# Approximate values from a learned model

Calculations on rhombohedral SrCN$_{2}$ (01$\bar{1}$2) grown on cubic NbN (100) with ML-r2SCAN+rVV10 (remark: this method failed a lab check) yield a work of separation of 0.93 J/m².
Calculations on rhombohedral ZrCl$_{2}$ (0001) grown on orthorhombic GeS (100) with ML-r2SCAN+rVV10 (remark: this method failed a lab check) yield a work of separation of 0.26 J/m².
Calculations on Pm-3m ZrRu(110) on Im-3m Mo(110) with ML-r2SCAN+rVV10 (remark: this method failed a lab check) yield a work of separation of 5.09 J/m².
Calculations on cubic RbAu (110) grown on tetragonal AlInAs$_{2}$ (100) [zincblende (110)] with ML-r2SCAN+rVV10 (remark: this method failed a lab check) yield a work of separation of 0.81 J/m².